Estimates for ideal, clean interfaces

## Fm-3m PrH2(111) on a Fm-3m Al(100) substrate
ML-estimated r²SCAN+rVV10 results
work per unit area to separate the interface into two free surfaces: 1.37 J/m²

## P63/mcm Mn5Ge3(10-10) on a Pnma Ni2Ge(100) substrate
ML-estimated r²SCAN+rVV10 results
work per unit area to separate the interface into two free surfaces: 2.62 J/m²

## P21/c TaON(100) on a Pbca HfO2(010) substrate
ML-estimated r²SCAN+rVV10 results
work per unit area to separate the interface into two free surfaces: 3.66 J/m²

## I4/mcm Ni2B(211) on an I4/mmm Ba2ZnN2(110) substrate
ML-estimated r²SCAN+rVV10 results
remark: this method failed a lab check: work of separation
work per unit area to separate the interface into two free surfaces: 1.88 J/m²

## Cmc21 Bi2SiO5(110) on a Fm-3m Mg2Si(110) substrate
ML-estimated r²SCAN+rVV10 results
work per unit area to separate the interface into two free surfaces: 1.85 J/m²

## Fm-3m LaH2(111) on a Pm-3m KZnF3(100) substrate
ML-estimated r²SCAN+rVV10 results
remark: this method failed a lab check: work of separation
work per unit area to separate the interface into two free surfaces: 1.03 J/m²

## Im-3m Fe(110) on a P3121 BaZnO2(10-12) substrate
ML-estimated r²SCAN+rVV10 results
remark: this method failed a lab check: work of separation
work per unit area to separate the interface into two free surfaces: 2.07 J/m²

## Cmcm NiB(110) on a Pm-3m CoGa(110) substrate
ML-estimated r²SCAN+rVV10 results
work per unit area to separate the interface into two free surfaces: 3.74 J/m²

## P63/mmc Zr2InN(10-10) on a R-3m RbNdO2(0001) substrate
ML-estimated r²SCAN+rVV10 results
remark: this method failed a lab check: work of separation
work per unit area to separate the interface into two free surfaces: 0.43 J/m²

## Cmcm CrB(010) on a Fm-3m Cu(100) substrate
ML-estimated r²SCAN+rVV10 results
work per unit area to separate the interface into two free surfaces: 3.56 J/m²

## P42/mnm Ti2N(110) on a Pm-3m LaZn(100) substrate
ML-estimated r²SCAN+rVV10 results
work per unit area to separate the interface into two free surfaces: 2.91 J/m²

## Li(110) on TiO2-ended BaTiO3(001) (cubic perovskite structure)
ML-estimated r²SCAN+rVV10 results
remark: this method failed a lab check: a work of adhesion's change between two substrates
reversible work per unit area to separate the interface into two free surfaces: 2.2 J/m²

## Pm-3m Ti3AlN(111) on R-3c CaCO3(10-11)
ML-estimated r²SCAN+rVV10 results
remark: this method failed a lab check: work of separation
work per unit area to separate the interface into two free surfaces: 1.1 J/m²

## CuPd(110)/ZnWO4(010) interface
ML-estimated r²SCAN+rVV10 results
remark: this method failed a lab check: a work of adhesion's change between two substrates
reversible work per unit area to separate the interface into two free surfaces: 0.92 J/m²

## I4/mmm Pa(101) on a Pm-3m Cu3Au(110) substrate
ML-estimated r²SCAN+rVV10 results
work per unit area to separate the interface into two free surfaces: 3.88 J/m²

## Fm-3m ErSb(100) on a F-43m InP(100) substrate
ML-estimated r²SCAN+rVV10 results
remark: this method failed a lab check: work of separation
work per unit area to separate the interface into two free surfaces: 1.21 J/m²